Estimates for ideal, clean interfaces

surrogate r²SCAN+rVV10 gives the Zr(0001)–TiAl-terminated Ti3AlN(111) (antiperovskite type) interface (remark: this method has passed no lab check, and failed one on pairs that react) an interface separation energy of 3.9 J/m^2.
surrogate r²SCAN+rVV10 predicts that the Ni(111) (Fm-3m)/Ca3AsN(110) (Pnma) interface (remark: this method failed a lab check: work of separation) has a work of separation per unit area of 1.5 J/m^2.
surrogate r²SCAN+rVV10 predicts that the BaMgF4(010) (Cmc21)/PrScO3(001) (Pnma) interface has a work of separation per unit area of 1 J/m^2.
surrogate r²SCAN+rVV10 gives the Mo2B(101) (I4/mcm)/PtTe2(0001) (P-3m1) interface a work of separation per unit area of 2.2 J/m^2.
surrogate r²SCAN+rVV10 predicts that the Cd(0001)–SrO(110) (rock salt type) interface (remark: this method failed a lab check: a work of adhesion's change between two substrates) has an interface separation energy of 1.1 J/m^2.
surrogate r²SCAN+rVV10 predicts that the Ag(100) (Fm-3m)/PtGe2(110) (Pnnm) interface has a work of separation per unit area of 1.6 J/m^2.
surrogate r²SCAN+rVV10 predicts that the AuSn(10-10) (P63/mmc)/WC(10-11) (P-6m2) interface has a work of separation per unit area of 2.4 J/m^2.
surrogate r²SCAN+rVV10 predicts that the TaN(100) (Fm-3m)/ZnSb2O6(100) (P42/mnm) interface (remark: this method failed a lab check: work of separation) has a work of separation per unit area of 3.3 J/m^2.
surrogate r²SCAN+rVV10 predicts that the Zr3Te(110) (I-4)/Pd3Te2(010) (Cmcm) interface has a work of separation per unit area of 3.7 J/m^2.
surrogate r²SCAN+rVV10 gives the VB(010) (Cmcm)/CoSi(100) (P213) interface a work of separation per unit area of 4.9 J/m^2.
surrogate r²SCAN+rVV10 predicts that the Nb5Si3(110) (I4/mcm)/Ag(100) (Fm-3m) interface has a work of separation per unit area of 2.5 J/m^2.
surrogate r²SCAN+rVV10 gives the CaPtF6(01-12) (R-3)/Ba3As2O8(0001) (R-3m) interface a work of separation per unit area of 0.3 J/m^2.
surrogate r²SCAN+rVV10 gives the ZnAs(001) (Pbca)/ZrO2(001) (P42/nmc) interface a work of separation per unit area of 0.8 J/m^2.
surrogate r²SCAN+rVV10 gives the V(111) (Im-3m)/DyH2(111) (Fm-3m) interface a work of separation per unit area of 2.5 J/m^2.
surrogate r²SCAN+rVV10 gives the Ni3Si(110) (Pm-3m)/BaAgSb(10-10) (P63/mmc) interface (remark: this method failed a lab check: work of separation) a work of separation per unit area of 1.8 J/m^2.
surrogate r²SCAN+rVV10 predicts that the BaAg5(10-10) (P6/mmm)/Sn(101) (I41/amd) interface has a work of separation per unit area of 1.4 J/m^2.
surrogate r²SCAN+rVV10 gives the Cu3Al(100) (Pmmn)/CuCl(110) (F-43m) interface (remark: this method failed a lab check: work of separation) a work of separation per unit area of 1.1 J/m^2.
surrogate r²SCAN+rVV10 predicts that the Ca3WO6(001) (P21/c)/CsCl(110) (Pm-3m) interface has a work of separation per unit area of 0.5 J/m^2.
surrogate r²SCAN+rVV10 predicts that the Ni2Si(100) (Pnma)/Co2B(211) (I4/mcm) interface has a work of separation per unit area of 4.7 J/m^2.
surrogate r²SCAN+rVV10 predicts that the TiH2(101) (I4/mmm)/Ba3MgNb2O9(01-11) (P-3m1) interface (remark: this method failed a lab check: work of separation) has a work of separation per unit area of 1.2 J/m^2.
surrogate r²SCAN+rVV10 predicts that the TiC(100) (Fm-3m)/Co2MnSn(100) (Fm-3m) interface has a work of separation per unit area of 4.7 J/m^2.
surrogate r²SCAN+rVV10 gives the La(111)–Li2SiO3(100) (lithium metasilicate type) interface (remark: this method failed a lab check: a work of adhesion's change between two substrates) an interface separation energy of 0.7 J/m^2.
surrogate r²SCAN+rVV10 gives the PrCd(111) (Pm-3m)/Al2TiO5(010) (Cmcm) interface (remark: this method failed a lab check: work of separation) a work of separation per unit area of 1.3 J/m^2.
surrogate r²SCAN+rVV10 gives the Fe(110) (Im-3m)/Ti3InN(100) (Pm-3m) interface a work of separation per unit area of 4.1 J/m^2.
surrogate r²SCAN+rVV10 gives the BaAu2P4(001) (Fddd)/BN(110) (F-43m) interface a work of separation per unit area of 0.6 J/m^2.
surrogate r²SCAN+rVV10 predicts that the NbTe2(20-1) (C2/m)/TiSi(001) (Pnma) interface has a work of separation per unit area of 1.3 J/m^2.
surrogate r²SCAN+rVV10 gives the BiOF(001) (P4/nmm)/NdOBr(001) (P4/nmm) interface a work of separation per unit area of 0.3 J/m^2.
surrogate r²SCAN+rVV10 predicts that the HoRh(110) (Pm-3m)/Pd3Sn(111) (Pm-3m) interface has a work of separation per unit area of 2.9 J/m^2.
surrogate r²SCAN+rVV10 gives the Ti2AlC(0001) (P63/mmc)/Rb2PtS2(001) (Immm) interface (remark: this method failed a lab check: work of separation) a work of separation per unit area of 0.4 J/m^2.
surrogate r²SCAN+rVV10 predicts that the Au(111) (Fm-3m)/SrMnO3(111) (Pm-3m) interface (remark: this method failed a lab check: work of separation) has a work of separation per unit area of 1.1 J/m^2.
surrogate r²SCAN+rVV10 predicts that the ZrNi3(0001) (P63/mmc)/Au(111) (Fm-3m) interface has a work of separation per unit area of 3.3 J/m^2.
surrogate r²SCAN+rVV10 gives the Zr2Ni(211) (I4/mcm)/Nb2GaC(0001) (P63/mmc) interface a work of separation per unit area of 4.2 J/m^2.